Properties predicted by machine learning for materials that may not exist (not simulated directly).

1. Fm-3m Au(111)/Pm-3m SrTiO3(100) interface: ML-r2SCAN+rVV10 (remark: this method failed a lab check) W_sep 0.9 J m⁻²
2. Cd3Li6NiO12P2 (P2): ML-DFT-r2SCAN compression modulus 93 GPa
3. KNdO8S2 (P2_1/m), absolute temperature 300 K: ML-DFT-r2SCAN isotopically pure lattice thermal conductivity 1.3 W/(m·K)
4. a-SiO2/a-HfO2 heterostructure with a ternary oxide interlayer of 75 cation% Mo and 25 cation% Pa: ML-DFT-r2SCAN (remark: a learned potential made the glass; this method failed a lab check; the HfO2 is largely crystalline) ΔVth -0.26 V